Output of a DFT surrogate for materials that may not exist:

formula & functional & free energy of solute segregation to grain boundaries [eV] \\
\hline
Zr in the Ag matrix (T = 500 K) & ML-r²SCAN & -0.16 \\
Mg dissolved in Co (hcp) at 550 K & ML-r²SCAN & -0.47 \\
P in the Al matrix (T = 750 K) & ML-r²SCAN & -0.57 \\
Sb in the W matrix (T = 900 K) & ML-r²SCAN & -1.80 \\
H in Al at 400 K & ML-r²SCAN & -0.23 \\
H in Cu at 700 K & ML-r²SCAN & -0.20 \\
K in the Au matrix (T = 400 K) & ML-r²SCAN & -1.05 \\
Hg in Ag at 900 K & ML-r²SCAN & -0.12 \\
Sr in the Ti matrix (T = 650 K) & ML-r²SCAN & -0.48 \\
Sr in Mo at 400 K & ML-r²SCAN & -2.23 \\
Pt dissolved in Co (hcp) at 500 K & ML-r²SCAN & -0.25 \\
Cr in the Ru matrix (T = 550 K) & ML-r²SCAN & -0.18 \\
Ru in the Ir matrix (T = 650 K) & ML-r²SCAN & -0.07 \\
Mn in the Pd matrix (T = 600 K) & ML-r²SCAN & -0.01 \\
I in the Mo matrix (T = 750 K) & ML-r²SCAN & -1.71 \\
Tc in the Al matrix (T = 900 K) & ML-r²SCAN & -0.27 \\
N in the W matrix (T = 450 K) & ML-r²SCAN & -2.88 \\
Ta in the Pd matrix (T = 750 K) & ML-r²SCAN & -0.04 \\
S in the Al matrix (T = 500 K) & ML-r²SCAN & -1.07 \\
W in the Al matrix (T = 400 K) & ML-r²SCAN & -0.37 \\
O in the Pt matrix (T = 600 K) & ML-r²SCAN & -0.52 \\
Y in Ni at 900 K & ML-r²SCAN & -1.66 \\
Tc in the Ni matrix (T = 900 K) & ML-r²SCAN & -0.22 \\
Tc in the Al matrix (T = 800 K) & ML-r²SCAN & -0.27 \\